RaSr3Te4 (space group No. 221); ML-r2SCAN + spin-orbit coupling; conduction spin splitting 0.0 meV
Rb3CsBe2F8 (space group No. 160); ML-r2SCAN + spin-orbit coupling; conduction spin splitting 0.0 meV
C13H9BrN2O4 (space group No. 2); ML-r2SCAN + spin-orbit coupling; conduction spin splitting 0.0 meV
Cs2CdZrS4 (space group Fddd); ML-r2SCAN + spin-orbit coupling; conduction spin splitting 0.0 meV
RbLaV2O7 (space group Imma); ML-r2SCAN + spin-orbit coupling; conduction spin splitting 0.0 meV
Y7Nb3W4O30 (space group P-1); ML-r2SCAN + spin-orbit coupling; conduction spin splitting 0.0 meV
SrYAgS3 (space group No. 63); ML-r2SCAN + spin-orbit coupling; conduction spin splitting 0.0 meV
LiMg2Zn2P3 (space group No. 194); ML-r2SCAN + spin-orbit coupling; conduction spin splitting 0.0 meV
Tl2PbThS4 (space group P2/m); ML-r2SCAN + spin-orbit coupling; conduction spin splitting 0.0 meV
Cd2ZrO4 (space group No. 123); ML-r2SCAN + spin-orbit coupling; conduction spin splitting 0.0 meV
Sn6Ge2Te3O19 (space group No. 191); ML-r2SCAN + spin-orbit coupling; conduction spin splitting 0.0 meV
Sr3Al3GeBi3S15 (space group No. 2); ML-r2SCAN + spin-orbit coupling; conduction spin splitting 0.0 meV
NaBa2NpO6 (space group No. 12); ML-r2SCAN + spin-orbit coupling; conduction spin splitting 0.0 meV
KCaY(PO4)2 (space group No. 172); ML-r2SCAN + spin-orbit coupling; conduction spin splitting 0.0 meV
C5H11IN2OS (space group No. 2); ML-r2SCAN + spin-orbit coupling; conduction spin splitting 0.0 meV
Sr2Ga2TiO7 (space group P21); ML-r2SCAN + spin-orbit coupling; conduction spin splitting 0.0 meV
Cs3Ru2Cl9 (space group P63/mmc); ML-r2SCAN + spin-orbit coupling; conduction spin splitting 0.0 meV
SbAuOSe (space group No. 100); ML-r2SCAN + spin-orbit coupling; conduction spin splitting 2.5 meV
C18Na20N4O6 (space group P-1); ML-r2SCAN + spin-orbit coupling; conduction spin splitting 0.0 meV
C27H33Br3O5 (space group P1); ML-r2SCAN + spin-orbit coupling; conduction spin splitting 0.1 meV
K6Tl2TaNbO6F6 (space group No. 38); ML-r2SCAN + spin-orbit coupling; conduction spin splitting 4.7 meV
GdMgTa2TiO9 (space group No. 12); ML-r2SCAN + spin-orbit coupling; conduction spin splitting 0.0 meV
C9H4P3AsSTl (space group No. 14); ML-r2SCAN + spin-orbit coupling; conduction spin splitting 0.0 meV
C9H8O4Cr (space group No. 2); ML-r2SCAN + spin-orbit coupling; conduction spin splitting 0.0 meV